# Output of a DFT surrogate for materials that may not exist

Calculations on the interface of GaP<sub>0.3125</sub>As<sub>0.6875</sub> with Ge<sub>0.9375</sub>Si<sub>0.0625</sub>, (110) orientation, at the in-plane lattice constant of GaAs with ML-HSE06 with spin–orbit coupling (remark: this method failed a lab check) yield an electron barrier from the first layer into the second of -0.1 eV.
With ML-r²SCAN+rVV10 with HSE06 band edges, we obtain for Al(001) on a LiYF<sub>4</sub>(101) (scheelite structure) substrate an electron barrier of 3.4 eV.
Calculations on OsP<sub>2</sub>(101) with a PdCoO<sub>2</sub>(01-12) overlayer with ML-r²SCAN+rVV10 (remark: this method failed a lab check) yield a work of separation of 2.3 J/m².
With ML-r²SCAN with HSE06's shift, we obtain for amorphous Ti68Sn16Ta13Al3 oxide (remark: a learned potential made the glass; this method failed a lab check) a predicted Tauc gap of 4.0 eV.
With ML-HSE06 on a learned potential's paths, we obtain for migration of the oxygen vacancy in ScLaO<sub>3</sub> [Ibca] (ion charge: -2, path: the easiest) a migration barrier of 0.6 eV.
Calculations on C on S's site in Ba2ScGaS5 [Fmm2] (in the growth that favours it most) with ML-r²SCAN with HSE06 band edges (remark: further charges may be stable) yield a formation energy with Fermi level in mid gap of 3.9 eV.
Calculations on K2CsScCl6 [R3] with ML-r²SCAN+rVV10 yield a predicted band gap of 4.7 eV.
Calculations on Ga<sub>5</sub>Zn<sub>2</sub>Hf<sub>4</sub> [P2/m] with ML-r2SCAN yield a formation energy of -0.4 eV/atom.
With an ML model of a dielectric-dependent hybrid with spin–orbit coupling, we obtain for the interface of BiInO<sub>3</sub> with Bi<sub>0.5</sub>La<sub>0.5</sub>ScO<sub>3</sub>, (001) orientation, at the in-plane lattice constant of LaAl<sub>0.75</sub>Lu<sub>0.25</sub>O<sub>3</sub> (remark: this method failed a lab check) an electron barrier from the first layer into the second of 0.1 eV.
Calculations on a holmium substitutional on barium in AuBaSF [Cmme] (in the growth that favours it most) with ML-r²SCAN with HSE06 band edges (remark: further charges may be stable) yield a formation energy with Fermi level in mid gap of 2.2 eV.
With ML-HSE06 with spin–orbit coupling, we obtain for In0.0625Al0.125Ga0.8125N/Al0.25Ga0.75N on GaN(0001) (remark: this method failed a lab check) a hole barrier from the first layer into the second of 0.2 eV.
Calculations on Rb<sub>3</sub>Na<sub>9</sub>B<sub>4</sub>O<sub>12</sub> [Cm] with ML-r2SCAN yield a bulk modulus of 51 GPa.
Calculations on single-layer SnS supported on As(01-12) with ML-r²SCAN+rVV10 with HSE06 band edges (remark: this method failed a lab check) yield an electron barrier of 1.2 eV.
Calculations on Pt<sub>2</sub>La<sub>6</sub>N [P2<sub>1</sub>/c] with ML-r²SCAN+rVV10 yield a formation energy of -0.9 eV/atom.
Calculations on Zr<sub>2</sub>SiO<sub>6</sub> [P-1] with ML-r2SCAN yield a formation energy of -3.5 eV/atom.
With ML-r2SCAN, we obtain for a (211)-oriented surface of Pd<sub>3</sub>TiS<sub>4</sub> [Pm-3] a surface energy of 0.6 J/m2.
With ML-r²SCAN+rVV10, we obtain for Sn<sub>2</sub>Mg<sub>5</sub>Se<sub>3</sub>I<sub>8</sub> [P-3m1] a bulk modulus of 23 GPa.
Calculations on Sb(0001) on TiSi2(001) (C49 structure) with ML-r²SCAN+rVV10 (remark: this method failed a lab check) yield a work of separation of 0.9 J/m².
Calculations on SmSI(0001) with an AlSb(111)A overlayer with ML-r²SCAN+rVV10 (remark: this method failed a lab check) yield a work of separation of 0.2 J/m².
With ML-PBEsol, we obtain for Pd5BeW3 [I4mm] a resistivity at 300 K of 20 μΩ cm.
Calculations on the interface of BiInO<sub>3</sub> with PbZrO<sub>3</sub>, (001) orientation, at the in-plane lattice constant of La<sub>0.5</sub>Bi<sub>0.5</sub>LuO<sub>3</sub> with an ML model of a dielectric-dependent hybrid with spin–orbit coupling (remark: this method failed a lab check) yield an electron barrier from the first layer into the second of 0.2 eV.
With ML-r²SCAN+rVV10, we obtain for monolayer Sb2Te3 on MoSi2(110) a unrelaxed work of separation of 1.2 J/m².
With ML-r2SCAN, we obtain for a neutral oxygen vacancy in Zr<sub>3</sub>Gd<sub>4</sub>O<sub>12</sub> [P-1] (O-rich) a formation energy of 6.6 eV.
Calculations on amorphous Sn<sub>0.55</sub>Zn<sub>0.32</sub>Hf<sub>0.08</sub>In<sub>0.05</sub>O<sub>1.655</sub> with ML-r²SCAN+rVV10 (remark: a learned potential made the glass) yield a density of 6.7 g/cm³.